- AgSbO₃/Ca₀.₅Ba₀.₅TiO₃ heterojunction on a (001) AgTa₀.₂₅Sb₀.₇₅O₃ substrate: an ML model of a dielectric-dependent hybrid + spin-orbit coupling (remark: this method failed a lab check) hole barrier from the first layer into the second 0.33 eV
- β-Al₁.₂₅In₀.₂₅Ga₀.₅O₃/β-AlGa₀.₇₅In₀.₂₅O₃ heterojunction on a (010) β-Ga₂O₃ substrate: an ML model of a dielectric-dependent hybrid + spin-orbit coupling (remark: this method failed a lab check) hole barrier from the first layer into the second -0.06 eV
- SrGe₀.₅Hf₀.₅O₃/Ca₀.₅Ba₀.₅TiO₃ heterojunction on a (001) NdGaO₃ substrate: an ML model of a dielectric-dependent hybrid + spin-orbit coupling (remark: this method failed a lab check) hole barrier from the first layer into the second -0.72 eV
- BaSnO3/LaScO3 on Ca0.5Sr0.5Zr0.75Sn0.25O3(001): an ML model of a dielectric-dependent hybrid + spin-orbit coupling (remark: this method failed a lab check) hole barrier from the first layer into the second -0.65 eV
- NaNbO3/LaAl0.25In0.75O3 on LaAl0.25In0.75O3(001): an ML model of a dielectric-dependent hybrid + spin-orbit coupling (remark: this method failed a lab check) hole barrier from the first layer into the second 0.10 eV
- β-Ga₀.₅Al₁.₅O₃/β-Al₀.₇₅In₀.₅Ga₀.₇₅O₃ heterojunction on a (010) β-In₀.₂₅Ga₁.₇₅O₃ substrate: an ML model of a dielectric-dependent hybrid + spin-orbit coupling (remark: this method failed a lab check) hole barrier from the first layer into the second -0.13 eV
- PbSnO₃/BiYO₃ heterojunction on a (001) BaSn₀.₅Ti₀.₅O₃ substrate: an ML model of a dielectric-dependent hybrid + spin-orbit coupling (remark: this method failed a lab check) hole barrier from the first layer into the second -0.56 eV
- Ba0.5Pb0.5HfO3/SrZr0.75Hf0.25O3 on SrTiO3(001): an ML model of a dielectric-dependent hybrid + spin-orbit coupling (remark: this method failed a lab check) hole barrier from the first layer into the second 1.02 eV